Values estimated by a neural network for materials that may not exist.

With ML-r2SCAN+rVV10 with HSE06 band edges, we obtain for antisite lutetium on the tellurium sublattice (LuTe) in lutetium(III) telluride (#12) (remark: further charges may be stable) a (0/1+) level relative to the valence band maximum of 0.99 eV. With an ML model of the study of adsorption in HSE06+D4 (starting from r2SCAN's structures), we obtain for the (0001) face of Na<sub>5</sub>Pt<sub>2</sub>Rh<sub>5</sub> (#147) a ΔE<sub>ads</sub>(OH) at the HSE06-D4 level of -0.76 eV. With ML-DFT (r2SCAN), we obtain for Sc<sub>3</sub>MgRu<sub>2</sub> (#123) a ρ(300 K) of 12.0 μΩ-cm. Calculations on a potassium vacancy defect (VK) in RbKSiO<sub>3</sub> (#123) with ML-hybrid DFT (HSE06) (remark: further charges may be stable) yield an acceptor ionization energy (1-/0) of 0.69 eV. With ML-r2SCAN with HSE06's shift, we obtain for glassy Si<sub>9</sub>As<sub>34</sub>Te<sub>32</sub>Se<sub>25</sub> (remark: a learned potential made the glass; this method failed a lab check) a predicted Tauc-plot optical bandgap of 1.05 eV. Calculations on orthorhombic SrZrO<sub>3</sub>(010) covered by rhombohedral LaAlO<sub>3</sub>(10-14) with ML-r2SCAN+rVV10 (remark: this method failed a lab check) yield a work of separation (WoS) of 2.13 J/m2. Calculations on glassy Si<sub>80</sub>As<sub>20</sub> (at.%) with an ML model of a learned potential yield a density (d) of 3.83 g cm⁻³. With ML-r2SCAN+rVV10, we obtain for glassy Zn<sub>38</sub>Si<sub>9</sub>Te<sub>18</sub>Se<sub>35</sub> (remark: a learned potential made the glass) a mass per unit volume of 4.73 g cm⁻³.